Q: What does ML-DFT (r2SCAN) give for Nb6Rh5Ir in Immm?
A: The DOS(EF) (with SOC) is 0.79 per eV per atom.